Note: every value here is a machine-learned estimate of the named method's result; none was calculated or measured. Some random noise has been added.

If ML-predicted HSE06 hybrid DFT is used for the complex formed by a magnesium dopant on a germanium site and a tungsten dopant on a germanium site in zincblende Si0.5Ge0.5 (ordered alloy), the resulting complex binding energy (neutral defects, isolated defects minus complex) is about 0.6 eV.
When a Be_{Si}-Pd_{Si} pair in zinc-blende Si₀.₅Ge₀.₅ (F4̄3m, #216, chemically ordered alloy) is treated with ML-predicted HSE06 hybrid DFT, the E_bind (energy cost of separating the pair) for neutral pair from neutral constituents is 0.60 eV.
Our ML-predicted HSE06 hybrid DFT estimate of the binding energy Eb (neutral pair from neutral constituents, isolated defects minus complex) for the (Co_i–Cu_i) defect complex in diamond cubic silicon (Fd-3m, No. 227) is 1.0 eV.
The table lists the ML-predicted HSE06 hybrid DFT stepwise interstitial binding energy for diamond-cubic germanium (Fd-3m) containing the Zr interstitial attached to the B2V cluster (remark: all defects neutral) as about 4.5 eV.
When the hafnium–molybdenum complex (Hf_i–Mo_Ge) in diamond-cubic germanium (No. 227) is treated with ML-predicted HSE06 hybrid DFT, the pair binding energy for neutral defects (positive if bound) is 2.18 eV.
System: a pair made of substitutional Sb on the Ge site and vanadium in an interstitial position in zinc-blende SiGe (F-43m, no. 216, an ordered alloy); functional: ML-predicted HSE06 hybrid DFT; binding energy of the complex (energy cost of separating the pair) for neutral defects: 0.3 eV.
In the case of the Be-C pair (Be_Si–C_Si) in zincblende SiGe (No. 216, ordered alloy structure), the binding energy (positive if they attract) (between neutral defects) from ML-predicted HSE06 hybrid DFT is 0.4 eV.
The predicted capture energy (drop in energy on adding one neutral interstitial to the neutral cluster) for Pt at an interstitial site trapped by the N4V cluster in diamond-cubic Ge, using ML-predicted HSE06 hybrid DFT, is 1.0 eV.
With the ML-predicted HSE06 hybrid DFT functional, the binding energy E_b (positive if bound) for neutral defects for the Hf interstitial adjacent to the Ta interstitial in diamond cubic silicon works out to 1.4 eV.
For the Na-C pair (Na_Si–C_Ge) in zinc-blende Si0.5Ge0.5 (ordered alloy structure), the binding energy (positive if they attract) (between neutral defects) at the ML-predicted HSE06 hybrid DFT level of theory is 1.66 eV.
If you need the E_bind (neutral pair from neutral constituents, energy cost of separating the pair) for Br on Ge's site next to Sr on Ge's site in diamond-cubic Ge (Fd-3m), ML-predicted HSE06 hybrid DFT gives about 3.19 eV.
According to ML-predicted HSE06 hybrid DFT, the Eb (neutral pair from neutral constituents, energy cost of separating the pair) for a defect pair of an O-for-Ge substitution and a vanadium-for-Si substitution in zinc blende GeSi (#216, alloy in an ordered configuration) equals 2.06 eV.
Modelling the Br-Ru pair (Br_Si–Ru_Ge) in zinc-blende Si₀.₅Ge₀.₅ (an ordered alloy) with ML-predicted HSE06 hybrid DFT, one finds that the binding energy Eb (positive means attraction) for neutral defects is 1.6 eV.
Modelling the Ti-Pt pair (Ti$_\text{i}$–Pt$_\text{Ge}$) in α-Ge with ML-predicted HSE06 hybrid DFT, one finds that the binding energy E$_b$ for neutral defects (positive = bound) is 2.14 eV.
The ML-predicted HSE06 hybrid DFT result for the binding energy (positive if they attract) (between neutral defects) of the Au_Ge–Nb_Ge complex in germanium (Ge) is about 1.0 eV.
The entry for a vacancy of Ge next to Ag on Ge's site in diamond-cubic Ge (Fd-3m) records the ML-predicted HSE06 hybrid DFT binding energy (positive if they attract) (between neutral defects) as about 1.3 eV.
Q: What is the ML-predicted HSE06 hybrid DFT binding energy (positive if they attract) (between neutral defects) for a Fe substitutional paired with a Mn substitutional in α-Ge? A: about 1.39 eV.
With the ML-predicted HSE06 hybrid DFT functional, the interstitial trapping energy for the complex formed when the Co interstitial joins a monovacancy with three S substituted in its first shell in Ge (remark: all defects neutral) works out to about 2.10 eV.
